Machine-learning estimates, not calculations

compound  space group  system  theory  migration barrier [eV]
3C-SiC  F$\bar{4}$3m  Vac$_{\mathrm{C}}$-mediated K$_{\mathrm{C}}$ diffusion, doubly negative  surrogate r2SCAN meta-GGA  4.53